| crystal | theory | barrier height Φ<sub>Bn</sub> [eV] |
|---|---|---|
| interface between Bi(0001) and Sr<sub>2</sub>TiO<sub>4</sub>(001) (K2NiF4 type) | ML-r²SCAN+rVV10 with HSE06 band edges | 2.1 |